Approximate values from a learned model (not first-principles results)

crystal & symmetry & method & intrinsic resistivity at 300 K [μΩ cm] \\
\hline
Y$_{3}$Mg$_{7}$N$_{2}$ & R$\bar{3}$m, No. 166 & ML-r2SCAN meta-GGA & 19 \\
W$_{3}$Ge & Pm$\bar{3}$n, No. 223 & ML-r2SCAN meta-GGA & 15 \\
La$_{3}$Ni$_{2}$Sn$_{3}$Ge$_{9}$ & P2$_{1}$/c, No. 14 & ML-r2SCAN meta-GGA & 79 \\
Ru2InNb & Fm-3m & ML-PBEsol + SOC & 28 \\